Estimated by a model fitted to DFT

Pb(111) coating on Mo5Si3(101) (W5Si3 structure) | ML-predicted r2SCAN+rVV10 (remark: this method has passed no lab check, and failed one on pairs that react) | work of separation: 1.9 J m-2
monoclinic TiO(201)/L10 NbIr(100) | ML-predicted r2SCAN+rVV10 | work of separation: 3.73 J m-2
tetragonal Sn(101)/cubic VN(100) | ML-predicted r2SCAN+rVV10 | work of separation: 0.89 J m-2
ZrSi2-type HfGe2(010)/orthorhombic As2O5(100) | ML-predicted r2SCAN+rVV10 (remark: this method failed a lab check: work of separation) | work of separation: 3.33 J m-2
tetragonal Cu2ZnGeSe4(001)/tetragonal LaCuOSe(102) | ML-predicted r2SCAN+rVV10 | work of separation: 0.71 J m-2
P63/mmc GaS(0001) on R-3m RbSmS2(0001) | ML-predicted r2SCAN+rVV10 | work of separation: 0.18 J m-2
rhombohedral Sb(01-15)/rhombohedral Cs2O(0001) | ML-predicted r2SCAN+rVV10 (remark: this method failed a lab check: work of separation) | work of separation: 0.39 J m-2
F-43m BeSe(110) on Fm-3m HfO2(110) | ML-predicted r2SCAN+rVV10 | work of separation: 1.82 J m-2
fcc Rh(111)/tetragonal Ni2B(110) | ML-predicted r2SCAN+rVV10 | work of separation: 4.44 J m-2
fluorite-type NiSi2(111)/trigonal Ag2BaS2(0001) | ML-predicted r2SCAN+rVV10 (remark: this method failed a lab check: work of separation) | work of separation: 1.12 J m-2
tetragonal TiAlN2(001) [rock salt (100)]/hexagonal TiSe(10-10) | ML-predicted r2SCAN+rVV10 | work of separation: 1 J m-2
orthorhombic CoB(110)/rhombohedral PdCoO2(01-12) | ML-predicted r2SCAN+rVV10 | work of separation: 2.72 J m-2
L10 MnPt(001)/face-centered cubic Ag(100) | ML-predicted r2SCAN+rVV10 | work of separation: 3.11 J m-2
Fdd2 Y3Ge5(010) on P63/mmc TiSe(10-10) | ML-predicted r2SCAN+rVV10 | work of separation: 1.13 J m-2
Cmc21 BaMgF4(010) on Pm-3m RbAu(100) | ML-predicted r2SCAN+rVV10 | work of separation: 0.43 J m-2
orthorhombic BiTi8O7(010)/tetragonal LaCuOSe(102) | ML-predicted r2SCAN+rVV10 (remark: this method failed a lab check: work of separation) | work of separation: 1.09 J m-2